Estimated by a model fitted to DFT

ML-predicted r²SCAN+rVV10 predicts that Fm-3m Co2MnSi(110) on I4mm Pb2ZrTiO6(110) [perovskite (100)] (remark: this method failed a lab check: work of separation) has an ideal work of separation (W_sep) of 1.44 J m⁻². ML-predicted r²SCAN+rVV10 gives a P3̄m1 Ni₂In₃(011̄1)/Pm3̄m Na₃OCl(110) stack (remark: this method failed a lab check: work of separation) an ideal work of separation (W_sep) of 0.95 J m⁻². ML-predicted r²SCAN+rVV10 predicts that an I4₁md TaAs(101)/P4₂/mnm MgSb₂O₆(001) stack (remark: this method failed a lab check: work of separation) has an ideal work of separation (W_sep) of 2.82 J m⁻². ML-predicted r²SCAN+rVV10 predicts that a Pnnm RuSb₂(101)/Pnma CaSc₂O₄(001) stack has an ideal work of separation (W_sep) of 1.03 J m⁻².